Estimated by a model fitted to DFT

formula	functional	remark	work of separation [J/m²]
D88 Ti<sub>5</sub>Si<sub>3</sub>(0001)/rhombohedral YI<sub>3</sub>(0001) interface	ML-predicted r²SCAN+rVV10	this method failed a lab check: work of separation	1
cubic SrTl(110)/cubic YPt<sub>3</sub>(100) interface	ML-predicted r²SCAN+rVV10	-	3.2
D0a Cu<sub>3</sub>Al(001)/C54 RuAl<sub>2</sub>(101) interface	ML-predicted r²SCAN+rVV10	this method failed a lab check: work of separation	3.4
hexagonal TaB<sub>2</sub>(10-11)/cubic TiW(111) [bcc (111)] interface	ML-predicted r²SCAN+rVV10	-	4.1